# Values estimated by a neural network for real and hypothetical materials (not simulated directly)

Formula	Functional	Electron injection barrier [eV]
Sb(0001) on V2O5(001) (shcherbinaite structure)	ML-r2SCAN+rVV10 with HSE06 band edges	0.54
Cr(110) coating on X2 oxyorthosilicate-type Y2SiO5(−111)	ML-r2SCAN+rVV10 with HSE06 band edges	2.39
Ir(001) on PbWO4(001) (scheelite structure)	ML-r2SCAN+rVV10 with HSE06 band edges	2.06
TiN(001) coating on X1 oxyorthosilicate-type La2SiO5(100)	ML-r2SCAN+rVV10 with HSE06 band edges	1.78
Sr(111) coating on rhombohedral oxyfluoride-type YOF(0001)	ML-r2SCAN+rVV10 with HSE06 band edges	1.07
Cd(0001) on YOF(0001) (rhombohedral oxyfluoride structure)	ML-r2SCAN+rVV10 with HSE06 band edges	2.70
Os(0001) coating on GeO2(100) (rutile type)	ML-r2SCAN+rVV10 with HSE06 band edges	0.76
La(111) coating on Al2O3(100) (β-gallia type)	ML-r2SCAN+rVV10 with HSE06 band edges	1.47
Pd(001) coating on β-NaFeO2-type LiGaO2(100)	ML-r2SCAN+rVV10 with HSE06 band edges	2.24
Pd(111) on SrO(001) (rock salt structure)	ML-r2SCAN+rVV10 with HSE06 band edges	2.85
Ga(010) coating on orthorhombic perovskite-type LaInO3(100)	ML-r2SCAN+rVV10 with HSE06 band edges	1.15
Ni(001) coating on lithium niobate-type LiTaO3(10−10)	ML-r2SCAN+rVV10 with HSE06 band edges	1.47
Pd(111) coating on olivine-type Mg2SiO4(100)	ML-r2SCAN+rVV10 with HSE06 band edges	4.12
Na(110) coating on SiO2(111) (α-cristobalite type)	ML-r2SCAN+rVV10 with HSE06 band edges	2.76
Al3Sc(111) on Mg2SiO4(100) (olivine structure)	ML-r2SCAN+rVV10 with HSE06 band edges	2.78
CoAl(110) on MgTiO3(0001) (ilmenite structure)	ML-r2SCAN+rVV10 with HSE06 band edges	1.86
Ir(111) coating on K2NiF4-type Sr2TiO4(001)	ML-r2SCAN+rVV10 with HSE06 band edges	1.28
Mg(0001) coating on Pb-terminated tetragonal perovskite-type PbTiO3(100)	ML-r2SCAN+rVV10 with HSE06 band edges	0.75
Fe(110) coating on matlockite-type LaOBr(001)	ML-r2SCAN+rVV10 with HSE06 band edges	1.29
Pd(111) coating on rock salt-type KCl(110)	ML-r2SCAN+rVV10 with HSE06 band edges	3.06
Be(0001) coating on scheelite-type BaWO4(101)	ML-r2SCAN+rVV10 with HSE06 band edges	3.78
CuAu(101) coating on Zr-terminated orthorhombic perovskite-type SrZrO3(101)	ML-r2SCAN+rVV10 with HSE06 band edges	2.29
NiAl(110) coating on spinel-type ZnAl2O4(001)	ML-r2SCAN+rVV10 with HSE06 band edges	2.34
Mo(110) on YPO4(100) (zircon structure)	ML-r2SCAN+rVV10 with HSE06 band edges	3.29
Ir(001) coating on Si3N4(10−10) (β-silicon nitride type)	ML-r2SCAN+rVV10 with HSE06 band edges	3.82
Cd(0001) coating on wolframite-type ZnWO4(010)	ML-r2SCAN+rVV10 with HSE06 band edges	0.45
Fe(110) on MgO(110) (rock salt structure)	ML-r2SCAN+rVV10 with HSE06 band edges	2.78
Pd(111) coating on rock salt-type LiF(110)	ML-r2SCAN+rVV10 with HSE06 band edges	6.49
Ga(010) coating on scheelite-type CaMoO4(112)	ML-r2SCAN+rVV10 with HSE06 band edges	0.63
Sb(0001) on HfSiO4(100) (zircon structure)	ML-r2SCAN+rVV10 with HSE06 band edges	2.67
Pt(111) coating on C(111) (diamond type)	ML-r2SCAN+rVV10 with HSE06 band edges	3.94
Os(0001) coating on Ga2O3(010) (β-gallia type)	ML-r2SCAN+rVV10 with HSE06 band edges	1.16